Estimated by a model fitted to DFT

crystal  method  work per unit area to separate the interface into two free surfaces [J/m2]
cubic BaMoO3 (111)/B1 HoAs (100)  ML-predicted r2SCAN+rVV10  2.01